compound & space group & system & theory & remark & result \\
\hline
Co$_{4}$CuPd$_{3}$Au$_{24}$ & Cm, monoclinic & - & ML-r²SCAN & - & Drude plasma frequency 4.30 eV \\
cubic BaF$_{2}$(110) on top of tetragonal BaTiO$_{3}$(210) & - & - & ML-r2SCAN+rVV10 & this method failed a lab check & ideal work of separation 1.12 J/m2 \\
amorphous B-Ge-Ti-O (cation ratio B:Ge:Ti = 51:35:14) & - & - & ML-r2SCAN+rVV10 & a learned potential made the glass & formation energy per atom -2.33 eV/atom \\
YZn$_{3}$P$_{3}$(0001) & P6$_{3}$/mmc, hexagonal & - & ML-r²SCAN & - & E$_{vac}$ − E$_{VBM}$ 4.70 eV \\
Sc$_{3}$Zn$_{2}$Al$_{7}$ & R$\bar{3}$m, rhombohedral & - & ML-r²SCAN & - & Drude plasma frequency 3.67 eV \\
amorphous (Y$_{0.88}$Sc$_{0.12}$)$_{2}$O$_{3}$ & - & - & ML-r²SCAN & a learned potential made the glass & formation energy per atom -3.46 eV/atom \\
K$_{4}$Rb$_{2}$AlGa$_{3}$O$_{9}$ & I4$_{1}$/amd, tetragonal & - & ML-PBEsol & - & predicted energy band gap 2.95 eV \\
lanthanum nickel manganite(10$\bar{1}$4) & R$\bar{3}$, rhombohedral & from the bulk band edges & ML-HSE06 & - & E$_{vac}$ − E$_{VBM}$ 6.65 eV \\
Li2AgGa2 & R-3m & - & ML-r²SCAN & - & Drude plasma frequency 6.58 eV \\
amorphous germanium-silicon-arsenic-selenium (6 at.% Ge, 14 at.% Si, 38 at.% As and 42 at.% Se) & - & - & ML-r2SCAN+rVV10 & a learned potential made the glass & formation energy per atom -0.13 eV/atom \\
Cu$_{3}$Bi & Pmmn, orthorhombic & neutral vacant Bi site, Bi-rich & ML-r²SCAN & - & energy of formation 0.32 eV \\
Zr2Si on ZnTe(001) & - & - & ML-r2SCAN with HSE06 band edges & this method failed a lab check & electron injection barrier 1.19 eV \\
ordered Na$_{0.4}$Li$_{1.6}$O & I4/mmm, tetragonal & - & ML-r²SCAN & - & electron band mass 0.57 m₀ \\
cubic NaBr(100)/cubic La$_{2}$Zr$_{2}$O$_{7}$(110) & - & - & ML-r2SCAN+rVV10 with HSE06 band edges & - & VBO (NaBr relative to La$_{2}$Zr$_{2}$O$_{7}$) 0.15 eV \\
terbium metaborate(012) & P1, triclinic & - & ML-r²SCAN & 4f levels left out & E$_{vac}$ − E$_{VBM}$ 6.97 eV \\
amorphous Ba75Si25 oxide & - & - & ML-r²SCAN & a learned potential made the glass & static relative permittivity 15.1 \\
amorphous Hf-Mg-O (cation ratio Hf:Mg = 73:27) & - & - & ML-r2SCAN+rVV10 & a learned potential made the glass & density (d) 8.32 g/cm³ \\
Mn$_{3}$CdO & Pm$\bar{3}$m, cubic & - & ML-r²SCAN & - & average linear thermal expansion coefficient at 300 K 14.9 ×10⁻⁶ K⁻¹ \\
K$_{2}$PbTe$_{2}$ & Pm, monoclinic & - & ML-r2SCAN+rVV10 & - & modulus of elasticity in shear 7.7 GPa \\
Ba$_{0.5}$Ca$_{0.5}$Sn$_{0.5}$Ti$_{0.5}$O$_{3}$/PbTi$_{0.25}$Hf$_{0.75}$O$_{3}$ heterojunction, strained to SrZr$_{0.25}$Ti$_{0.75}$O$_{3}$ (001) & - & - & an ML model of a dielectric-dependent hybrid + spin-orbit coupling & this method failed a lab check & VBO (Ba$_{0.5}$Ca$_{0.5}$Sn$_{0.5}$Ti$_{0.5}$O$_{3}$ relative to PbHf$_{0.75}$Ti$_{0.25}$O$_{3}$) -1.39 eV \\
HfSC & P4/nmm & (100) surface & ML-r²SCAN & - & meta-GGA (r2SCAN) adsorption energy for *O -0.48 eV \\
TaRu/GaAs(110) stack & - & - & ML-r²SCAN & - & interface energy per unit area 0.62 J/m2 \\
CdGaSbS & R3m & at 300 K & ML-r2SCAN+rVV10 & - & isotopically pure lattice thermal conductivity 12.7 W/mK \\
MnCu2Pt8 & R-3m & - & ML-r²SCAN & - & formation energy from the elements -0.22 eV/atom \\
Ga$_{0.875}$Al$_{0.125}$Sb/In$_{0.875}$Al$_{0.125}$As$_{0.5}$Sb$_{0.5}$ heterojunction, strained to GaSb (110) & - & - & ML-HSE06 + spin-orbit coupling & this method failed a lab check & CBO (In$_{0.875}$Al$_{0.125}$As$_{0.5}$Sb$_{0.5}$ relative to Al$_{0.125}$Ga$_{0.875}$Sb) -0.51 eV \\
SrCo$_{2}$GeP & I4mm, tetragonal & P vacancy (Vac$_{\mathrm{P}}$) diffusion, path: the easiest & ML-r2SCAN on a learned potential's paths & - & migration energy barrier 2.62 eV \\
(Gd,Pr)O$_{x}$-inserted amorphous SiO$_{2}$/HfO$_{2}$ (inserted cations: 50% Gd, 50% Pr) & - & - & ML-r²SCAN & a learned potential made the glass; this method failed a lab check; the HfO2 is largely crystalline & threshold voltage shift ΔV$_{th}$ -0.544 V \\
iron rhodium(100) & Cmmm, orthorhombic & - & ML-r²SCAN & - & work function Φ 4.44 eV \\
amorphous As20Sb19Se61 & - & - & ML-r2SCAN+rVV10 & a learned potential made the glass & Young's modulus 16.9 GPa \\
Ca$_{7}$Ta & Amm2, orthorhombic & - & ML-r²SCAN & - & predicted energy band gap 0.00 eV \\
Fr2PoO3 & P-3 & Fr and Po on each other's sites, charge: 0 & ML-r²SCAN & - & total energy change on exchanging the positions of two nearby atoms 2.78 eV \\
CaHfTeO$_{6}$ & P312, trigonal & vacant Ca site & ML-HSE06 & further charges may be stable & trap level E$_{t}$ − E$_{v}$ (+/0) 1.00 eV \\